Surrogate-model predictions for materials that may not exist:

ML-r2SCAN+U shifted to the HSE06 gap run on Tm2Ti2O7 in Fd-3m finished: onset of direct absorption at 10 per μm = 4.82 eV